Machine-learning estimates, not calculations

CoSi(110)/Re(10-10) | ML-predicted r2SCAN+rVV10 | work of interfacial separation 4.36 J/m^2
Pm-3m LaPd3(100) on I41md TaP(001) | ML-predicted r2SCAN+rVV10 | work of interfacial separation 4.38 J/m^2
Ti<sub>2</sub>N(210)/Co<sub>2</sub>Al<sub>9</sub>(101) | ML-predicted r2SCAN+rVV10 | work of interfacial separation 3.82 J/m^2
Sn(100) coating on HfO<sub>2</sub>(210) (polar orthorhombic hafnia type) | ML-predicted r2SCAN+rVV10 (remark: this method failed a lab check: a work of adhesion's change between two substrates) | work of separation (WoS) 0.8 J/m^2
CoSi<sub>2</sub>(110)/Ti<sub>2</sub>InN(0001) | ML-predicted r2SCAN+rVV10 | work of interfacial separation 4.83 J/m^2
Cu<sub>3</sub>Al(001)/CuGaSe<sub>2</sub>(110) | ML-predicted r2SCAN+rVV10 (remark: this method failed a lab check: work of separation) | work of interfacial separation 1.14 J/m^2
Ni<sub>3</sub>N(10-11)/Ag<sub>3</sub>Sn(021) | ML-predicted r2SCAN+rVV10 | work of interfacial separation 2.99 J/m^2
Sb(0001)/Bi<sub>2</sub>Ir<sub>2</sub>O<sub>7</sub>(111) | ML-predicted r2SCAN+rVV10 | work of interfacial separation 0.93 J/m^2